However they are worded, all statements below give machine-learned estimates of the named method's results, not calculations or measurements. Some random noise has been added.

ML-estimated HSE06 E_b (> 0 is attractive) for neutral pair from neutral constituents for In on Si's site next to interstitial Pd in zinc-blende SiGe (F-43m, an ordered alloy): 1.23 eV.
Density functional theory with ML-estimated r2SCAN puts the relaxed work of separation for Co(0001) on quartz-structured SiO₂(0001) with an amount of F equivalent to 0.23 ML trapped beneath the film (remark: not checked against measurements) at 0.03 J m⁻².
The ML-estimated r2SCAN functional places the relaxed interfacial work of separation for Au(111) on Y₂SiO₅(1̄11) with N at a dose of 4.0e14 cm^-2 trapped beneath the film (remark: not checked against measurements) at about 0.0 J m⁻².
Question: For a vacancy decorated with three P and one Al on adjacent substitutional sites in Si, what is the total binding energy (energy released on assembling the neutral cluster from isolated neutral defects) in ML-estimated HSE06? Answer: 6.3 eV.
Estimated binding energy (positive if they attract) (between neutral defects) for the complex formed by a Br substitutional on Si and an In substitutional on Si in zincblende Si0.5Ge0.5 (F-43m, an ordered alloy) (ML-estimated HSE06): 1.17 eV.
The entry for a Mn interstitial adjacent to a Ta interstitial in wurtzite AlN (No. 186) records the ML-estimated HSE06 pair binding energy (positive if bound) for neutral pair from neutral constituents as about 1.9 eV.
With the ML-estimated HSE06 functional, the complex binding energy (positive means attraction) for neutral defects for Cl_{Te}-O_{i} in zinc-blende ZnTe works out to about 1.8 eV.
Checked the ML-estimated HSE06 E_bind for neutral defects (positive if bound) for the (P_Te + Hf_Zn) complex in cubic zinc telluride (F4̄3m, cubic) and got 2.4 eV.
In the case of the Co interstitial at the interface that Si(100) forms with amorphous Hf₀.₆Mg₀.₄O₁.₆ (remark: an idealized interface; a learned potential made the glass), the energy of segregation (dopant at the optimal interface site minus dopant in the semiconductor) from ML-estimated r2SCAN is -0.4 eV.
According to ML-estimated r2SCAN, the minimum segregation energy (interface minus semiconductor interior, at the most favourable site) for In occupying one Si site at the junction of Au and Si(100) (remark: an idealized interface) equals -1.3 eV.
For a system consisting of Pt on Mo's site next to interstitial H in 2H-MoS2 (P63/mmc), the ML-estimated HSE06 association energy (positive = bound) for neutral defects is about 1.6 eV.
Modelling K(110) on LaB₆(111) with Mn at an areal density of 4.0 nm^-2 between them (remark: not checked against measurements) with ML-estimated r2SCAN, one finds that the relaxed separation work is 0.83 J m⁻².
Estimated dopant segregation energy (best interface site relative to the semiconductor interior, negative if the interface is preferred) for substitutional Ga at an interface site in the Ni₂Si (Co2Si type)/SiGe(100) stack (remark: an idealized interface) (ML-estimated r2SCAN): -0.47 eV.
Density functional theory with ML-estimated HSE06 puts the complex binding energy (> 0 is attractive) for neutral defects for a Ge–Ti defect pair (Ge_In–Ti_In) in bixbyite In2O3 (Ia-3, #206) at -0.11 eV.
